Estimates, from a fitted model

ML-estimated Youngs modulus [GPa]
Mg3Zr2S7 is 79
Co2O3 is 295
HfTiNbGaCo5Br is 176
NdSbAs is 90
KNiSb (F-43m, cubic) is 38.7
HfVTaZrNbC5 is 455
Nd0.2Dy2.8NbO7 (C2221, orthorhombic) is 193
Ge3Pd is 113